Estimated by a model fitted to DFT

* fluorite CaF2, -1 state of the B_Ca-V_Ca pair: surrogate r2SCAN migration barrier 1.49 eV
* LiTaO3, Si(i) in the +4 charge state, rhombohedral: ML-estimated r2SCAN migration barrier 2.45 eV
* GaN (P63mc), vacancy-mediated Nb diffusion, wurtzite, on Ga's site, paired with a vacancy of Ga, charge -1: estimated HSE06 long-range migration barrier 2.64 eV
* NiSi (Pnma), Ni-site W with an adjacent Ni vacancy, orthorhombic: ML-estimated r2SCAN migration energy 2.44 eV